Values estimated by a neural network for possibly hypothetical materials

ML-r²SCAN+U run on Sr3Nb2CrO9 (P-3m1, No. 164) finished: Poisson's ratio = 0.258
ML-r2SCAN run on GeRh2Au (Fm-3m, No. 225) finished: Poisson's ratio = 0.389
ML-r2SCAN run on CaRhGa4Si2 (P4/mmm, No. 123) finished: Poisson's ratio = 0.356
ML-r2SCAN run on Y11GaSn8Ir (Cmcm) finished: Poisson's ratio = 0.262
ML-r²SCAN+U run on Ra2Fe3HP6O22 (P-1, No. 2) finished: Poisson's ratio = 0.248
ML-r2SCAN run on Hf10Pd2Au3 (C2, No. 5) finished: Poisson's ratio = 0.324
ML-r2SCAN run on NiAu2Sc3 (P4/mmm, No. 123) finished: Poisson's ratio = 0.345
ML-r2SCAN run on HfNbP4 (P6/mmm) finished: Poisson's ratio = 0.243